intermetallic La₂RuAl₃ in P6₃/mmc, #194; ML-DFT-r2SCAN; shear modulus 44.4 GPa
Ba₃VSe₅ (barium vanadium selenide) in Pnma, #62, neutral vacancy on the Se sublattice (v_Se), Se-rich conditions; ML-DFT-r2SCAN; defect formation energy 2.60 eV
Gd₇Co₂Te₂ (gadolinium cobalt telluride) in Imm2, #44, (1 0 1) slab; ML-RPBE; adsorption energy of N by RPBE -2.16 eV
Pt2TiO6 in C2/m; ML-PBE0; predicted band gap 3.41 eV
PdCu₃ in contact with c-BN (001); ML-DFT-r2SCAN; interface energy 4.68 J/m²
Zr9V6MoN6O2 in P2/m; ML-DFT-r2SCAN; predicted band gap 0.00 eV
SrCaO2 in Fm-3m, Ca vacancy; ML-PBE0 (remark: further charges may be stable); transition level above valence band (0/-1) 0.99 eV
La₂MgGe₂ (lanthanum magnesium germanide) in P4/mbm, #127, (3 1 0) slab; ML-DFT-r2SCAN; work function 3.23 eV
In₈Ga₇BiSe₂₄ (indium gallium bismuth selenide) in P1, #1; ML-r2SCAN+rVV10; mean electron mass 0.51 m_e
MgIn in contact with CdTe (001); ML-r2SCAN with HSE06 band edges (remark: this method failed a lab check); electron barrier 0.01 eV
KGa₃ (112) [I-4m2] on top of Zn₂SnO₄ (001) [Imma] [spinel (100)]; ML-r2SCAN+rVV10 with HSE06 band edges; valence offset (film less substrate) 2.79 eV
Y₂NaSbO₆ in P2₁/c, #14; ML-r2SCAN, quasi-harmonic to first order; mean linear thermal expansion at 300 K by r2SCAN 9.5 10⁻⁶/K
BL V₂Te; ML-r2SCAN+rVV10 (remark: this method failed a lab check); work of separation 0.424 J/m²
Fm-3m BaF2(111) on Fm-3m Na2Te(110); ML-r2SCAN+rVV10 with HSE06 band edges; valence offset (film less substrate) -4.57 eV
CrP₂ in contact with Cd₂SeTe (110); ML-DFT-r2SCAN; interface energy 1.34 J/m²
Ag₃YLa₆Po₃S₉ in R-3m, #166, temperature: 300; ML-DFT-r2SCAN; mean lattice thermal conductivity with one isotope of each element at 300 K by the Boltzmann equation in r2SCAN 1.00 W/(m K)